BiH2F [P6_3/mmc, #194]
functional: ML-r²SCAN
density of states effective mass of holes: 0.64 m_e

Ba4H2Tl2O4 [P2_1/c, #14]
functional: ML-r2SCAN+rVV10
density of states effective mass of holes: 2.63 m_e

Sr3MgNb2O9 [P-3m1]
functional: ML-r²SCAN
density of states effective mass of holes: 4.7 m_e

C6H13Cl2Fe2BrO11 [Cc, #9]
functional: ML-r2SCAN+U+rVV10
density of states effective mass of holes: 16.9 m_e

Cs2Fe5Te3Pb6O22 [P2_12_12_1, #19]
functional: ML-r2SCAN+U
density of states effective mass of holes: 6.6 m_e

K3BSe3O12 [P2_1/c, #14]
functional: ML-r²SCAN
density of states effective mass of holes: 17.4 m_e

Ca4TiO6 [Cc, #9]
functional: ML-r²SCAN
density of states effective mass of holes: 7.3 m_e

Bi4V2O11 [P1, #1]
functional: ML-r2SCAN+rVV10
density of states effective mass of holes: 5.6 m_e

Mg3VPb2SeBr14 [P-31c, #163]
functional: ML-r2SCAN+U+rVV10
density of states effective mass of holes: 4.9 m_e

CuOF3 [C2/c]
functional: ML-r2SCAN+U+rVV10
density of states effective mass of holes: 14.2 m_e

B3N3H2 [P21/m]
functional: ML-r2SCAN+rVV10
density of states effective mass of holes: 4.6 m_e

C2H7K2NO13V2 [P-1, #2]
functional: ML-r2SCAN+U+rVV10
density of states effective mass of holes: 15.2 m_e

K2SrPuO4 [P2/m, #10]
functional: ML-r²SCAN
density of states effective mass of holes: 6.2 m_e

RbZn(HSeO3)2Cl [P2/c]
functional: ML-r²SCAN
density of states effective mass of holes: 6.8 m_e

Cs2KBiCl6 [P2_1/c, #14]
functional: ML-r2SCAN+rVV10
density of states effective mass of holes: 7.2 m_e

NaLiPbSe3 [C2/m]
functional: ML-r²SCAN
density of states effective mass of holes: 2.97 m_e